Within ML-RPBE, the (100) face of MoSr4 in P4/mmm, #123 is found to have an energy of nitrogen adsorption with the revised Perdew–Burke–Ernzerhof (RPBE) functional of -1.27 eV. Within an ML model of the study of adsorption in HSE06+D4 (starting from r²SCAN's structures), the (100) face of Lu(NO3)(OH)2 in C2/c, #15 is found to have a ΔE_ads(OH) at the HSE06-D4 level of 2.34 eV. Within ML-BEEF-vdW, on RPBE's structures, the (130) surface of Ti3IrS in Cmcm is found to have an adsorption energy ΔE_ads of OH calculated with the BEEF-vdW functional of -1.99 eV. Within ML-RPBE, the (01-18) face of Hf3WC4 in R-3m, #166 is found to have an energy of nitrogen adsorption with the revised Perdew–Burke–Ernzerhof (RPBE) functional of -0.11 eV. Within an ML model of the study of adsorption in HSE06+D4 (starting from r²SCAN's structures), the (001) face of La2MnAu2As4 in C2/m, #12 is found to have an E_ads(O) from HSE06+D4 of 0.50 eV. Within an ML model of the study of adsorption in HSE06+D4 (starting from r²SCAN's structures), the (-111) face of TiSn3Ge2O12 in P-1, #2 is found to have an E_ads(F) from HSE06+D4 of 1.11 eV. Within ML-DFT (r2SCAN), the (0001) face of Ni2SnAsP in R-3m, #166 is found to have an O adsorption energy (r2SCAN) of 1.11 eV. The (0001) face of platinum sesquisulfide in R-3m, #166 was studied in ML-DFT (r2SCAN), where its H2O adsorption energy using the regularized-restored SCAN (r²SCAN) functional equals -0.21 eV. The (010) face of Ti3Sn7O20 in Cmmm, #65 was studied in an ML model of the study of adsorption in HSE06+D4 (starting from r²SCAN+rVV10's structures), where its E_ads(H) from HSE06+D4 equals -1.49 eV. Within ML-RPBE, the (210) face of CeCu4Ge in F-43m, #216 is found to have an energy of carbon adsorption with the revised Perdew–Burke–Ernzerhof (RPBE) functional of 2.69 eV. Within ML-RPBE, the (10-10) face of Sc4Zn3SbPt16 in P-6m2, #187 is found to have an energy of hydrogen adsorption with the revised Perdew–Burke–Ernzerhof (RPBE) functional of -0.55 eV. Within an ML model of the study of adsorption in HSE06+D4 (starting from r²SCAN's structures), the (110) face of Er2In5Hg2 in C2/c, #15 is found to have an E_ads(O) from HSE06+D4 of -1.56 eV. The (110) face of Y2NiPd in Pmc21, #26 was studied in an ML model of the study of adsorption in HSE06+D4 (starting from r²SCAN's structures), where its ΔE_ads(OH) at the HSE06-D4 level equals -2.31 eV. Within ML-RPBE, the (40-1) face of TiTa8W2 in C2/m, #12 is found to have an energy of chlorine adsorption with the revised Perdew–Burke–Ernzerhof (RPBE) functional of -2.21 eV. The (10-14) face of ordered Zr0.5Ti0.5N in R-3m, #166 was studied in ML-RPBE, where its energy of carbon adsorption with the revised Perdew–Burke–Ernzerhof (RPBE) functional equals 3.39 eV. Within ML-BEEF-vdW, on RPBE's structures, the (001) face of BaSr2Au in Cmcm, #63 is found to have an adsorption energy ΔE_ads of CO calculated with the BEEF-vdW functional of -1.11 eV. The (001) surface of CoNi2Pt2Se2 in C2/m was studied in ML-RPBE, where its *CO adsorption energy ΔE from RPBE equals -0.69 eV. Within an ML model of the study of adsorption in HSE06 (starting from r²SCAN's structures), the (013) face of NiP2O7 in Fdd2, #43 is found to have an energy of adsorption of H2O from the Heyd–Scuseria–Ernzerhof (HSE06) functional of -1.31 eV. Within ML-RPBE, the (110) face of Cu6ScO8 in Fm-3m, #225 is found to have an energy of carbon adsorption with the revised Perdew–Burke–Ernzerhof (RPBE) functional of 3.25 eV. The (10-10) face of K3CuIr2O9 in P63/mmc, #194 was studied in ML-RPBE, where its *OOH adsorption energy ΔE from RPBE equals 4.13 eV. The (100) face of CsCuPoTe3 in P212121, #19 was studied in an ML model of the study of adsorption in HSE06+D4 (starting from r²SCAN's structures), where its E_ads(O) from HSE06+D4 equals 1.67 eV. The (100) surface of Gd3Nb4O3 in C2/m was studied in an ML model of the study of adsorption in HSE06+D4 (starting from r²SCAN's structures), where its ΔE_ads(CH3) at the HSE06-D4 level equals -0.21 eV. Within an ML model of the study of adsorption in HSE06 (starting from r²SCAN+rVV10's structures), the (120) face of Ca7B2 in Pbam, #55 is found to have an energy of adsorption of CO from the Heyd–Scuseria–Ernzerhof (HSE06) functional of -1.70 eV. The (010) face of Ce4Lu2Mg2MnC12 in Cmmm, #65 was studied in ML-RPBE, where its energy of hydrogen adsorption with the revised Perdew–Burke–Ernzerhof (RPBE) functional equals -0.23 eV.